Predictions of a model fitted to DFT for real and hypothetical materials (not simulated directly).

When tetragonal TiMg2Pt (P42/mmc) is calculated with ML-r²SCAN, the imaginary relative permittivity (2nk) at 633 nm is 19.8.

When tetragonal Sc4GeSiS2 (I-4m2) is calculated with ML-r²SCAN, the imaginary relative permittivity (2nk) at 633 nm is 13.8.

We ran ML-r²SCAN on tetragonal Pd7ZnP2 (I4/mmm) and found that its imaginary relative permittivity (2nk) at 633 nm is 19.0.

When orthorhombic ScSeAu (Cmcm) is calculated with ML-r²SCAN, the imaginary relative permittivity (2nk) at 633 nm is 9.7.